Values estimated by a neural network:

With ML-r2SCAN+rVV10 with HSE06 band edges, we obtain for the NbGa<sub>3</sub>(101)/BaCu<sub>2</sub>O<sub>2</sub>(100) interface (remark: this method failed a lab check) an electron barrier height of 0.73 eV.

Calculations on orthorhombic GaKTe<sub>2</sub> (space group Fdd2, no. 43) with ML-r2SCAN yield an enthalpy of formation of -0.83 eV/atom.

With ML-r2SCAN+rVV10 with HSE06 band edges, we obtain for CuAu(101) on a SrO(110) substrate an electron barrier height of 2.11 eV.

With ML-r2SCAN, we obtain for a dilute Cr dopant in fcc Co a solution energy relative to the elemental solute of 0.36 eV.

With ML-r2SCAN+rVV10, we obtain for Al-Si-O-N glass (cation ratio Al:Si = 59:41, N/(N+O) = 0.41) (remark: a learned potential made the glass) a Young's modulus of 176 GPa.

With ML-r2SCAN+rVV10 with HSE06 band edges, we obtain for In(001)/ZrNCl monolayer (remark: this method failed a lab check) an electron barrier height of 0.18 eV.

Calculations on the (131) facet of monoclinic Ga<sub>2</sub>Pt<sub>2</sub>O<sub>7</sub> (space group C2/m, no. 12) with ML-r2SCAN yield an ionization potential of 6.56 eV.

Calculations on the In<sub>x</sub>Al<sub>1−x</sub>P (x = 0.625)/In<sub>0.3125</sub>Al<sub>0.5</sub>Ga<sub>0.1875</sub>As heterojunction on GaAs(001) with ML-HSE06 + spin-orbit coupling (remark: this method failed a lab check) yield a ΔE<sub>v</sub> (In<sub>0.625</sub>Al<sub>0.375</sub>P relative to In<sub>0.3125</sub>Al<sub>0.5</sub>Ga<sub>0.1875</sub>As) of -0.47 eV.